Estimates, from a fitted model

# ML-estimated Poisson's ratio; ML-estimated thermal conductivity [W/m·K]; ML-estimated volume per atom [Å³/atom]; ML-estimated melting temperature [K]; ML-estimated Debye temperature [kelvins]
Nb2EuCa6Li4H10 is 0.23 6.1 15.7 900 351
ZrSbI is 0.23 2.45 32 1400 172
Ta0.08Al0.176Cu0.704Ni3.04 is 0.31 54 11.2 1500 431